Properties predicted by machine learning for possibly hypothetical materials (not simulated directly)

Compound  Functional  Remark  ΔE<sub>f</sub> [eV atom⁻¹]
melt-quenched amorphous Te<sub>0.91</sub>Sb<sub>0.09</sub>  ML-r2SCAN+rVV10  a learned potential made the glass  0.10